Approximate values from a learned model for known or invented materials (not calculations).

Fm-3m KF(100) on Aea2 Si2CN4(100)
functional: ML-r²SCAN+rVV10
remark: this method failed a lab check
work of separation W_sep: 0.80 J m-2

KBr(100)/B6O(0001) interface
functional: ML-r²SCAN+rVV10
remark: this method failed a lab check
work of separation W_sep: 0.44 J m-2

RuAl(110)/Ba3MgNb2O9(11-20) interface
functional: ML-r²SCAN+rVV10
remark: this method failed a lab check
work of separation W_sep: 1.40 J m-2

I-43m Li3NbO4(110) on Fm-3m Rb2O(111), fit 2
functional: ML-r²SCAN+rVV10
remark: this method failed a lab check
work of separation W_sep: 0.45 J m-2

NbSe2(0001)/MgO(100) interface
functional: ML-r²SCAN+rVV10
remark: this method failed a lab check
work of separation W_sep: 0.45 J m-2

Pnma ScAlO3(100) on Fm-3m CrN(100)
functional: ML-r²SCAN+rVV10
remark: this method failed a lab check
work of separation W_sep: 1.92 J m-2

Fm-3m Pt(100) on P21/m ZrS3(001)
functional: ML-r²SCAN+rVV10
remark: this method failed a lab check
work of separation W_sep: 1.74 J m-2

Cu3Au(111)/Sr2NiO3(001) [Immm] interface
functional: ML-r²SCAN+rVV10
remark: this method failed a lab check
work of separation W_sep: 0.91 J m-2